Within ML-r2SCAN, glassy Si<sub>14.9</sub>Al<sub>12</sub>B<sub>8</sub>P<sub>1.5</sub>O<sub>63.6</sub> (remark: a learned potential made the glass) is found to have a static dielectric constant of 4.63.
Within ML-r2SCAN, glassy Si<sub>37.2</sub>Al<sub>2.5</sub>Y<sub>2.1</sub>O<sub>12.2</sub>N<sub>46</sub> (remark: a learned potential made the glass) is found to have a static dielectric constant of 8.7.
Within ML-r2SCAN, glassy Hf<sub>18.1</sub>Si<sub>11.8</sub>Nb<sub>3</sub>O<sub>67.2</sub> (remark: a learned potential made the glass) is found to have a static dielectric constant of 11.7.
Within ML-r2SCAN, glassy Si<sub>23.6</sub>Y<sub>9.5</sub>B<sub>2.1</sub>O<sub>64.7</sub> (remark: a learned potential made the glass) is found to have a static dielectric constant of 7.10.
Within ML-r2SCAN, glassy Zn<sub>29.9</sub>Mg<sub>15.9</sub>P<sub>2.4</sub>O<sub>51.8</sub> (remark: a learned potential made the glass) is found to have a static dielectric constant of 10.8.
glassy W<sub>17.9</sub>Al<sub>17.9</sub>O<sub>30.8</sub>N<sub>33.3</sub> was studied in ML-r2SCAN (remark: a learned potential made the glass), where its static dielectric constant equals 14.1.
Within ML-r2SCAN, glassy In<sub>30.4</sub>Sn<sub>4.8</sub>Zn<sub>4.8</sub>O<sub>60</sub> (remark: a learned potential made the glass) is found to have a static dielectric constant of 15.8.
Within ML-r2SCAN, amorphous La43Mo38Ga19 oxynitride with 6% N (remark: a learned potential made the glass) is found to have a static dielectric constant of 17.5.
glassy Hf<sub>22.3</sub>Zr<sub>6.5</sub>Y<sub>5.5</sub>O<sub>65.8</sub> was studied in ML-r2SCAN (remark: a learned potential made the glass), where its static dielectric constant equals 20.2.
glassy Si<sub>18</sub>Sc<sub>13.5</sub>Ca<sub>6</sub>O<sub>62.4</sub> was studied in ML-r2SCAN (remark: a learned potential made the glass), where its static dielectric constant equals 9.7.
Within ML-r2SCAN, glassy Hf<sub>20.2</sub>Si<sub>11.4</sub>La<sub>2</sub>O<sub>66.3</sub> (remark: a learned potential made the glass) is found to have a static dielectric constant of 12.8.
Within ML-r2SCAN, glassy La<sub>19.8</sub>W<sub>16.2</sub>O<sub>35.2</sub>N<sub>28.8</sub> (remark: a learned potential made the glass) is found to have a static dielectric constant of 21.2.
glassy SnZnTe (atomic ratio Sn:Zn:Te = 21:8:71) was studied in ML-r2SCAN (remark: a learned potential made the glass), where its static dielectric constant equals 37.2.
amorphous Zr52La24Al24 oxide was studied in ML-r2SCAN (remark: a learned potential made the glass), where its static dielectric constant equals 20.8.
Within ML-r2SCAN, amorphous Si69In31 oxide (remark: a learned potential made the glass) is found to have a static dielectric constant of 6.67.
Within ML-r2SCAN, amorphous Ga61Ca28Fe11 oxide (remark: a learned potential made the glass) is found to have a static dielectric constant of 11.9.
Within ML-r2SCAN, glassy Si<sub>20.3</sub>Al<sub>6.1</sub>Zr<sub>6.1</sub>Na<sub>3.6</sub>O<sub>63.8</sub> (remark: a learned potential made the glass) is found to have a static dielectric constant of 6.66.
glassy GaYGeSe (atomic ratio Ga:Y:Ge:Se = 49:18:12:21) was studied in ML-r2SCAN (remark: a learned potential made the glass), where its static dielectric constant equals 19.5.
glassy Al<sub>24.2</sub>Mg<sub>7.6</sub>W<sub>6.1</sub>O<sub>62.1</sub> was studied in ML-r2SCAN (remark: a learned potential made the glass), where its static dielectric constant equals 9.4.
Within ML-r2SCAN, amorphous Ba43Ta34Y23 oxide (remark: a learned potential made the glass) is found to have a static dielectric constant of 15.2.
Within ML-r2SCAN, glassy Si<sub>20.4</sub>Al<sub>11.1</sub>Zr<sub>4.3</sub>O<sub>60.3</sub>N<sub>3.9</sub> (remark: a learned potential made the glass) is found to have a static dielectric constant of 6.51.
amorphous In55Zn29Ge16 oxide was studied in ML-r2SCAN (remark: a learned potential made the glass), where its static dielectric constant equals 14.2.
glassy Y<sub>27.3</sub>Te<sub>6.1</sub>Si<sub>4.5</sub>O<sub>62.1</sub> was studied in ML-r2SCAN (remark: a learned potential made the glass), where its static dielectric constant equals 16.7.
amorphous Si8Se92 was studied in ML-r2SCAN (remark: a learned potential made the glass), where its static dielectric constant equals 7.48.
glassy GeSiTeSe (atomic ratio Ge:Si:Te:Se = 13:20:32:35) was studied in ML-r2SCAN (remark: a learned potential made the glass), where its static dielectric constant equals 10.2.
Within ML-r2SCAN, amorphous Sb86Hf14 oxide (remark: a learned potential made the glass) is found to have a static dielectric constant of 15.4.
glassy Si<sub>21.9</sub>Ca<sub>12.7</sub>Al<sub>7.6</sub>O<sub>37.6</sub>N<sub>20.2</sub> was studied in ML-r2SCAN (remark: a learned potential made the glass), where its static dielectric constant equals 9.4.
Within ML-r2SCAN, amorphous Y76H24 at 2.249 g/cm³ (remark: a learned potential made the glass) is found to have a static dielectric constant of 15.7.
glassy Hf<sub>15.5</sub>Ti<sub>7.6</sub>Y<sub>6.5</sub>Si<sub>4.8</sub>O<sub>65.6</sub> was studied in ML-r2SCAN (remark: a learned potential made the glass), where its static dielectric constant equals 17.9.
glassy Al<sub>29.7</sub>Si<sub>13.3</sub>O<sub>28.5</sub>N<sub>28.5</sub> was studied in ML-r2SCAN (remark: a learned potential made the glass), where its static dielectric constant equals 9.0.
Within ML-r2SCAN, glassy Zr<sub>10.6</sub>Nb<sub>10.3</sub>Si<sub>7.7</sub>Y<sub>3.5</sub>O<sub>67.8</sub> (remark: a learned potential made the glass) is found to have a static dielectric constant of 16.2.
Within ML-r2SCAN, glassy WGeTeS (atomic ratio W:Ge:Te:S = 32:19:7:42) (remark: a learned potential made the glass) is found to have a static dielectric constant of 14.8.